Machine-learning estimates, not calculations

| formula | method | remark | result |
|---|---|---|---|
| cubic HoMg(110) covered by cubic Cu₃Au(111) | ML-r2SCAN+rVV10 | - | interface separation energy 2.79 J m⁻² |
| tetragonal In(101) covered by orthorhombic TiGe₂(111) | ML-r2SCAN+rVV10 | - | interface separation energy 1.08 J m⁻² |
| P-6m2 NbN(10-10) on P213 FeSi(110) | ML-r2SCAN+rVV10 | this method failed a lab check: work of separation | interface separation energy 2.01 J m⁻² |
| tetragonal CaCrO₄(110) covered by trigonal HfTe₂(0001) | ML-r2SCAN+rVV10 | this method failed a lab check: work of separation | interface separation energy 0.23 J m⁻² |
| hexagonal Hf₂S(101̄2) covered by tetragonal Nb₃Si₂(100) | ML-r2SCAN+rVV10 | - | interface separation energy 4.37 J m⁻² |
| I4/m Nb5Te4(110) on Fm-3m LuS(100) | ML-r2SCAN+rVV10 | - | interface separation energy 0.9 J m⁻² |
| orthorhombic CuTe(001) covered by trigonal TiTe₂(0001) | ML-r2SCAN+rVV10 | - | interface separation energy 0.27 J m⁻² |
| Cr(110)/CaTiO₃(001) | ML-r2SCAN+rVV10 | this method failed a lab check: a work of adhesion's change between two substrates | work of interfacial separation per unit area 1.96 J m⁻² |
| monoclinic LuTaO₄(010) covered by hexagonal CdSe(112̄0) | ML-r2SCAN+rVV10 | - | interface separation energy 0.48 J m⁻² |
| Pnma TiSi(110) on R-3c GaF3(01-12) | ML-r2SCAN+rVV10 | this method failed a lab check: work of separation | interface separation energy 1.2 J m⁻² |
| Pb(001)/zinc blende-type SiC(110) | ML-r2SCAN+rVV10 | this method failed its lab check | work of interfacial separation per unit area 1.38 J m⁻² |
| rhombohedral RbSmO₂(0001) covered by trigonal SrMg₂Sb₂(0001) | ML-r2SCAN+rVV10 | - | interface separation energy 0.22 J m⁻² |
| Fe(110)/Sr-terminated SrSnO₃(010) | ML-r2SCAN+rVV10 | this method failed a lab check: a work of adhesion's change between two substrates | work of interfacial separation per unit area 1.34 J m⁻² |
| cubic Al(110) covered by hexagonal ScB₂(0001) | ML-r2SCAN+rVV10 | - | interface separation energy 3.57 J m⁻² |
| rhombohedral InF₃(0001) covered by cubic Ti₃AlC(111) | ML-r2SCAN+rVV10 | this method failed a lab check: work of separation | interface separation energy 3.17 J m⁻² |
| Be(0001)/Nb-terminated Nb₂AlC(0001) | ML-r2SCAN+rVV10 | this method has passed no lab check, and failed one on pairs that react | work of interfacial separation per unit area 4.56 J m⁻² |
| Imm2 Cu2GeTe3(010) on Pm-3m FeCo(110) | ML-r2SCAN+rVV10 | - | interface separation energy 1.77 J m⁻² |
| monoclinic Y₂Si₂O₇(010) covered by cubic Ni(100) | ML-r2SCAN+rVV10 | this method failed a lab check: work of separation | interface separation energy 0.92 J m⁻² |
| P-3m1 SrMg2As2(10-11) on P-3m1 BaMg2Sb2(0001) | ML-r2SCAN+rVV10 | - | interface separation energy 0.86 J m⁻² |
| rhombohedral RbLaO₂(0001) covered by orthorhombic Ba₃P₄(110) | ML-r2SCAN+rVV10 | - | interface separation energy 0.58 J m⁻² |
| hexagonal K₃Bi(0001) covered by cubic GaP(110) | ML-r2SCAN+rVV10 | - | interface separation energy 0.62 J m⁻² |
| hexagonal KSnAs(101̄0) covered by tetragonal NbP(001) | ML-r2SCAN+rVV10 | this method failed a lab check: work of separation | interface separation energy 2.08 J m⁻² |
| P-3m1 Ti2O(0001) on P4/nmm CaHBr(001) | ML-r2SCAN+rVV10 | this method failed a lab check: work of separation | interface separation energy 0.43 J m⁻² |
| tetragonal Ta₃B₂(110) covered by hexagonal C(0001) | ML-r2SCAN+rVV10 | - | interface separation energy 1.52 J m⁻² |